Machine-learning estimates, not calculations

{"compound": "rhombohedral RbHoS2(11-20) covered by cubic LaZn(100)", "method": "surrogate r²SCAN+rVV10", "remark": "this method failed a lab check: work of separation", "ideal work of separation (W_sep) [J m-2]": 1.24}
{"compound": "P4/mmm TiAlN2(001) [rock salt (100)] on I-42d CdSnP2(110)", "method": "surrogate r²SCAN+rVV10", "remark": "this method failed a lab check: work of separation", "ideal work of separation (W_sep) [J m-2]": 1.74}
{"compound": "hexagonal Nb2AlC(0001) covered by orthorhombic Nb2B3(010)", "method": "surrogate r²SCAN+rVV10", "ideal work of separation (W_sep) [J m-2]": 4.58}
{"compound": "orthorhombic La2TiO5(001) covered by cubic YPd3(110)", "method": "surrogate r²SCAN+rVV10", "remark": "this method failed a lab check: work of separation", "ideal work of separation (W_sep) [J m-2]": 2.12}
{"compound": "orthorhombic RuB2(110) covered by cubic TiRu(100)", "method": "surrogate r²SCAN+rVV10", "ideal work of separation (W_sep) [J m-2]": 4.68}
{"compound": "cubic Nb3Sn(111) covered by trigonal TiTe2(0001)", "method": "surrogate r²SCAN+rVV10", "ideal work of separation (W_sep) [J m-2]": 1.84}
{"compound": "I-42d ZnSnSb2(100) on I-42m Cu2CdSiTe4(001)", "method": "surrogate r²SCAN+rVV10", "ideal work of separation (W_sep) [J m-2]": 0.52}
{"compound": "orthorhombic Pd2B(101) covered by monoclinic Pd7Se2(001)", "method": "surrogate r²SCAN+rVV10", "ideal work of separation (W_sep) [J m-2]": 3.05}